The ML-estimated maximum zone-centre phonon frequency characteristic of LiGaC2N4 is 1905 cm⁻¹.
The ML-estimated highest phonon frequency of Cs2NaMn(ON)6 has a value of 1898 cm⁻¹.